# Values estimated by a neural network for possibly hypothetical materials

| Formula | Space group | Method | Remark | Result |
|---|---|---|---|---|
| amorphous Ni43Hf30Al27 oxide | - | ML-r²SCAN+rVV10 | a learned potential made the glass | formation energy E$_{f}$ -2.9 eV per atom |
| BFe$_{2}$Mg$_{9}$ | P4/mmm, #123 | ML-r2SCAN | - | formation energy per atom 0.2 eV per atom |